Estimates, from a fitted model

Each compound, then its ML-estimated a-axis length [Angstrom]
Sr2Pr2Hf2Cu2O11 [P4/mmm], 4.006
Dy5Bi4Pt4 [I4/m, no. 87], 8.44
Dy2Fe0.76Ga0.24Al3 [Fd-3m, no. 227], 9.87
LaHfFe11 [I4/mmm, no. 139], 9.09
BaPd2Sn2 [I4/mmm, no. 139], 4.720
Na6NiSe4 [P63mc], 8.49
GdIn7Au3 [R-3c, no. 167], 9.39
Sr2VCrO6 [Fm-3m, no. 225], 6.78
Au5.7Co0.3 [Fm-3m], 6.40
CuBrF [P4/nmm, no. 129], 4.401
CaW0.2Mo0.8O4 [I41/a], 5.285
CsMgBr3 [P63/mmc], 7.64
BaCd2Pb2 [P4/nmm], 4.844
Zn2YbSbO6 [Fm-3m], 7.11
Cu1.35Cd0.0284Mn0.6816As0.94 [P4/nmm, no. 129], 5.277
Cu0.6Ir0.4 [Fm-3m, no. 225], 3.122
Ho26In9Fe8 [P4/mbm, no. 127], 10.87
CaZn1.768Ir0.2 [P42/mnm, no. 136], 8.10
TbP2S2 [I4/mmm, no. 139], 4.655
YZnAg2 [Fm-3m, no. 225], 6.94
Ge3Ir [Im-3, no. 204], 6.51
Sc2ZnFeS5 [I4/mcm, no. 140], 8.38
CaSrMgTeO6 [Fm-3m, no. 225], 7.60
K2Pt(IO3)6 [R-3, no. 148], 9.70